Machine-learning estimates, not calculations

Ni3Se2(01-12) (R32) on top of FeNi(100) (P4/mmm); ML-r²SCAN+rVV10; work of interfacial separation 2.6 J/m2
Mg3Sb2(0001) (P-3m1) on top of AlP(100) (F-43m); ML-r²SCAN+rVV10; work of interfacial separation 1.38 J/m2
CuSe2(101) (Pnnm) on top of WN(10-10) (P-6m2); ML-r²SCAN+rVV10; work of interfacial separation 0.63 J/m2
SiTe2(0001) (P-3m1) on top of Mo3Ge(100) (Pm-3n); ML-r²SCAN+rVV10; work of interfacial separation 2.6 J/m2
PdCoO2(0001) (R-3m) on top of MnAs(10-10) (P63/mmc); ML-r²SCAN+rVV10; work of interfacial separation 3.18 J/m2
NiGe(001) (Pnma) on top of ZrMo2(100) (Fd-3m); ML-r²SCAN+rVV10; work of interfacial separation 4.26 J/m2
YCo5(0001) (P6/mmm) on top of InP(100) (F-43m); ML-r²SCAN+rVV10 (remark: this method failed a lab check: work of separation); work of interfacial separation 2.65 J/m2
Al(111) on top of Si-terminated Mo5Si3(110) (W5Si3 type); ML-r²SCAN+rVV10 (remark: this method has passed no lab check, and failed one on pairs that react); work of separation (WoS) 2.14 J/m2